# A fitted model's guesses for real and hypothetical materials

When ZrNb2N [P4/nmm] is calculated with ML-r2SCAN meta-GGA, the real dielectric function ε1(633 nm) is -7.
We ran ML-r2SCAN meta-GGA on LaNi2Cu2Au2ZnSn2 [P21/m] and found that its crystal density is 10 g/cc.
When MgZn3Co [Cmcm] is calculated with ML-r2SCAN meta-GGA, the imaginary part of the dielectric function at 633 nm is 28.
We ran ML-r2SCAN meta-GGA on KAlGeO4 [P63] and found that its energy difference between the first and second conduction bands is 1.9 eV.
We ran ML-r2SCAN+rVV10 on Fr6Zn3SiTe6S2 [R-3m] and found that its elastic tensor component C13 is 11 GPa.
We ran ML-r2SCAN meta-GGA on Ca15BeZr16O48 [Imm2] and found that its estimated band gap including spin-orbit coupling is 4.1 eV.
We ran ML-r2SCAN + SOC on Sr2LaSbO6 [R-3] and found that its valence-band spin splitting is 0.0 meV.
We ran ML-r2SCAN + SOC on CdH3SBr3 [P4/mmm] and found that its conduction-electron spin splitting is 0 meV.